Surrogate-model predictions

formula, theory, work of separation per unit area [J/m²]
Fd-3m LuRh2(111) on Pm-3m YbHg(111), ML-r2SCAN+rVV10, 3.14
CoSi (110)/PtSi (100) junction, ML-r2SCAN+rVV10, 3.22
Pnma IrGe(001) on P-3m1 Ta2C(01-11), ML-r2SCAN+rVV10, 3.63
ZrRh3 (110)/V3Sn (110) junction, ML-r2SCAN+rVV10, 6.25